Machine-learning estimates, not calculations

With estimated r2SCAN+rVV10, we obtain for the TiW(110) [bcc (110)]/Cu₂CdGeTe₄(001) interface (remark: this method failed a lab check: work of separation) a work of separation of 2.66 J/m^2.
Calculations on the BaHI(001)/trigonal SiO₂(101̄1) interface with estimated r2SCAN+rVV10 yield a work of separation of 0.54 J/m^2.
Calculations on the LaCd(110)/Hf₅Ge₃(101̄0) interface with estimated r2SCAN+rVV10 yield a work of separation of 2.69 J/m^2.
Calculations on the TiGa₃(101)/hexagonal La(0001) interface with estimated r2SCAN+rVV10 yield a work of separation of 2.75 J/m^2.
Calculations on the Y₃Ge₄(001)/hexagonal NbN(101̄1) interface with estimated r2SCAN+rVV10 yield a work of separation of 3.1 J/m^2.
Calculations on Au(001) in contact with Mo-terminated A15-structured Mo₃Si(001) with estimated r2SCAN+rVV10 (remark: this method has passed no lab check, and failed one on pairs that react) yield a work of separation of 3.23 J/m^2.
Calculations on the Fe₃C(110)/Th₂N₂Te(101) interface with estimated r2SCAN+rVV10 (remark: this method failed a lab check: work of separation) yield a work of separation of 1.42 J/m^2.
With estimated r2SCAN+rVV10, we obtain for the VB₂(101̄2)/Mo₂N(001) interface a work of separation of 4.86 J/m^2.
With estimated r2SCAN+rVV10, we obtain for the ZrPtGe(001)/AuSn₄(001) interface a work of separation of 1.96 J/m^2.
With estimated r2SCAN+rVV10, we obtain for the ScGe(010)/tetragonal PbTiO₃(100) interface (remark: this method failed a lab check: work of separation) a work of separation of 2.49 J/m^2.
Calculations on the V₃Ge(100)/NiB(010) interface with estimated r2SCAN+rVV10 yield a work of separation of 4.07 J/m^2.
With estimated r2SCAN+rVV10, we obtain for the BeS(110)/AlP(110) interface a work of separation of 0.23 J/m^2.
Calculations on the Ti₂AlC(0001)/CaZnF₄(001) interface with estimated r2SCAN+rVV10 (remark: this method failed a lab check: work of separation) yield a work of separation of 2.58 J/m^2.
Calculations on the Ti₆O(101̄0)/Zr(101̄0) interface with estimated r2SCAN+rVV10 yield a work of separation of 4.12 J/m^2.
Calculations on the hexagonal Co(0001)/LaBr₃(101̄0) interface with estimated r2SCAN+rVV10 (remark: this method failed a lab check: work of separation) yield a work of separation of 0.5 J/m^2.
Calculations on the TbAs(100)/PtSn(101̄0) interface with estimated r2SCAN+rVV10 yield a work of separation of 1.16 J/m^2.